Surrogate-model predictions

Within ML-hybrid DFT (HSE06), an Y$_{\mathrm{Si}}$-N$_{\mathrm{i}}$ pair in alpha-quartz silicon dioxide (P3$_{2}$21) (remark: shallow levels aren't counted) is found to have a transition level above valence band (+2/+1) of 0.34 eV.

Within estimated hybrid DFT (HSE06), a Cu$_{\mathrm{i}}$-Li$_{\mathrm{i}}$ pair in cubic boron arsenide (F$\bar{4}$3m) (remark: shallow levels aren't counted) is found to have a transition level above valence band (+2/0) of 1.09 eV.

Within ML-hybrid DFT (HSE06), a K$_{\mathrm{Hf}}$-Na$_{\mathrm{i}}$ pair in monoclinic hafnium dioxide (remark: shallow levels aren't counted) is found to have a transition level above valence band (+2/+1) of 0.72 eV.

A Mo$_{\mathrm{B}}$-Sc$_{\mathrm{B}}$ pair in h-boron nitride was studied in ML-hybrid DFT (HSE06) (remark: shallow levels aren't counted), where its transition level above valence band (+3/+2) equals 0.51 eV.

Within ML-hybrid DFT (HSE06), a Cr$_{\mathrm{Si}}$-Na$_{\mathrm{Si}}$ pair in 4H-silicon carbide (remark: shallow levels aren't counted) is found to have a transition level above valence band (-1/-2) of 1.64 eV.

A Be$_{\mathrm{i}}$-Cl$_{\mathrm{i}}$ pair in aluminum nitride was studied in surrogate hybrid DFT (HSE06) (remark: shallow levels aren't counted), where its transition level above valence band (+3/+2) equals 1.84 eV.

Cd on Ga's site next to La on Ga's site in wurtzite GaN (P63mc) was studied in ML-estimated hybrid DFT (HSE06) (remark: shallow levels aren't counted), where its transition level above valence band (+1/0) equals 0.1 eV.

A Li$_{\mathrm{Ge}}$-Mg$_{\mathrm{Ge}}$ pair in quartz-type germanium oxide was studied in ML-estimated hybrid DFT (HSE06) (remark: shallow levels aren't counted), where its transition level above valence band (-3/-4) equals 4.74 eV.